# Learned estimates of DFT results for materials that may not exist (not first-principles results)

| compound | symmetry | system | functional | remark | result |
|---|---|---|---|---|---|
| monoclinic Ca7 Hg7 Se16 Sn1 | C2 | - | ML-r2SCAN+rVV10 | - | average electron effective mass 0.270 m0 |
| Al0.625Ga0.375As0.125P0.875/GaAs1−xSbx (x = 0.25) heterostructure, (110) orientation, at the in-plane lattice constant of GaAs | - | - | ML-HSE06 + SOC | this method failed a lab check | VBM of the first layer relative to the second layer -1.06 eV |
| AgCsI2Br6 | P-1 | - | ML-r2SCAN+rVV10 | - | enthalpy of formation -0.55 eV/atom |
| ScHf4C4 | C2/m | - | ML-DFT (r2SCAN) | - | K_0 187 GPa |
| monoclinic C9H8BrNO2 | Cc | - | ML-hybrid DFT (HSE06) | - | predicted band gap E_g 3.87 eV |
| tetragonal Se1 Te1 Zn2 | I-42d | Sc_Zn, at the defect's most favorable μ limit | ML-r2SCAN+rVV10 with HSE06 band edges | further charges may be stable | formation energy (E_F = E_g/2) 1.15 eV |
| Pm-3m RbCaF3(100) on R-3m B6P(10-11) | - | - | ML-r2SCAN+rVV10 | this method failed a lab check | work of separation 0.52 J/m2 |
| GaAs1−xSbx (x = 0.625)/InxGa1−xSb (x = 0.125) heterostructure, (001) orientation, at the in-plane lattice constant of In0.625Al0.375As | - | - | ML-HSE06 + SOC | this method failed a lab check | CBM of the second layer relative to the first layer 0.27 eV |
| triclinic Cr2 O4 Ru1 | P-1 | N_O | ML-hybrid DFT (HSE06) | further charges may be stable | acceptor ionization energy (−/0) 0.83 eV |
| orthorhombic Cu2 Sc3 Si4 | Cmcm | v_Sc^0, Sc-rich chemical potentials | ML-DFT (r2SCAN) | - | formation energy 3.75 eV |
| glassy Al0.63Mg0.27Si0.1O1.415 | - | - | an ML model of a learned potential | - | mass density (ρ) 2.81 g/cm3 |
| orthorhombic Cs1 Fe1 O2 | Pna2_1 | (110) surface | ML-DFT (r2SCAN) | - | IP 2.78 eV |
| cubic Nd3 Se4 | I-43d | - | ML-r2SCAN, quasi-harmonic to first order | - | direction-averaged linear expansion coefficient α_L(300 K) computed with the r2SCAN functional 20.0 ×10⁻⁶ K⁻¹ |
| Ni2B/In2AsP (110) Schottky contact | - | - | ML-r2SCAN with HSE06 band edges | this method failed a lab check | Schottky barrier Φ_n -0.12 eV |
| triclinic Hf1 Ni1 O6 V2 | P1 | - | ML-r2SCAN+U | - | valence-band hole effective mass 10.3 m0 |
| monoclinic C8H16N2Se4 | P2_1/c | - | ML-r2SCAN+rVV10 | - | average electron effective mass 2.17 m0 |